Within ML-PBEsol+U, EuErCuTe₃ (No. 63) is found to have a static dielectric constant κ of 16.9.
Within ML-r2SCAN+rVV10 with HSE06 band edges, Pd(111) [Fm-3m] on top of Si(110) [Fd-3m] (remark: this method failed a lab check) is found to have a Schottky barrier height for electrons of 0.64 eV.
monolayer ZrS3 on HfN(100) was studied in ML-r2SCAN+rVV10, where its Wad (unrelaxed) equals 3.63 J m-2.
Within ML-r2SCAN, EuYGe2O7 (C2) is found to have a high-frequency dielectric constant ε∞ of 3.60.
the Fe₃Zr–a-Al₂O₃ interface was studied in ML-r2SCAN (remark: a learned potential made the glass), where its W_sep (unrelaxed) equals 2.91 J m-2.
SrHgP₂F₁₄ (No. 82) was studied in ML-HSE06, where its high-frequency dielectric constant ε∞ equals 1.97.
CaZn₂S₃ (No. 36) was studied in ML-B3LYP (remark: without LO-TO splitting), where its maximum zone-center phonon frequency (no LO-TO splitting) equals 341 cm^-1.
Within ML-HSE06 + SOC, GaAsP (P content 31.25%)/GaAsP (P content 56.25%) on a (110) MgS substrate (remark: this method failed a lab check) is found to have a valence band offset of GaAs₀.₆₈₇₅P₀.₃₁₂₅ with respect to GaAs₀.₄₃₇₅P₀.₅₆₂₅ of 0.10 eV.
Within an ML model of the study of a defect (r2SCAN+rVV10, against HSE06's band edges), interstitial H in AgMg2InSe4 (Cm) (remark: further charges may be stable) is found to have a defect formation enthalpy at mid-gap EF under the growth conditions most favourable to the defect of 1.20 eV.
amorphous Sb57Ti14Te29 was studied in ML-r2SCAN+rVV10 (remark: a learned potential made the glass), where its modulus of elasticity equals 31.6 GPa.
Within ML-HSE06 + SOC, Zn₀.₆₈₇₅Cd₀.₃₁₂₅S₀.₈₁₂₅Te₀.₁₈₇₅/Ge on a (110) Ge substrate (remark: this method failed a lab check) is found to have a valence band offset of Zn₀.₆₈₇₅Cd₀.₃₁₂₅S₀.₈₁₂₅Te₀.₁₈₇₅ with respect to Ge of -1.47 eV.
Within ML-r2SCAN+rVV10, C16H18O8Zn (C2) is found to have a hole effective mass of 8.5 m_e.